Predictions of a model fitted to DFT for materials that may not exist.

According to ML-r2SCAN with HSE06 band edges, Sb on Ge's site in Ca3GeO (space group Pm-3m) (remark: further charges may be stable) has a (+1/0) CTL above the VBM of 0.5 eV. According to ML-r2SCAN+rVV10 with HSE06 band edges, a zinc atom occupying a cadmium lattice site (ZnCd) in CdCu2SiTe2Se2 (space group Fmm2, orthorhombic) (remark: further charges may be stable) has a (+1/0) CTL above the VBM of 0.0 eV. According to ML-DD-RSH-CAM, an interstitial lithium atom (Li(i)) in potassium monouranate (K2UO4) (space group I4/mmm, tetragonal) (remark: further charges may be stable) has a (+1/0) CTL above the VBM of 3.9 eV. At the ML-r2SCAN with HSE06 band edges level, an iridium atom occupying a selenium lattice site (IrSe) in LiInSe2O8 (space group C2/m, monoclinic) (remark: further charges may be stable) shows a (+1/0) CTL above the VBM of 1.8 eV. At the ML-HSE06 level, Pb on N's site in Ba2VN3 (space group Cmce) (remark: further charges may be stable) shows a (+1/0) CTL above the VBM of 1.2 eV. At the ML-r2SCAN with HSE06 band edges level, a europium atom occupying a zinc lattice site (EuZn) in ordered ZnTe0.5S0.5 (space group Cm, monoclinic) (remark: further charges may be stable) shows a (+1/0) CTL above the VBM of 0.4 eV. At the ML-HSE06 level, the aluminum self-interstitial (Al(i)) in Al3YN4 (space group Cm, monoclinic) (remark: further charges may be stable) shows a (+1/0) CTL above the VBM of 3.3 eV.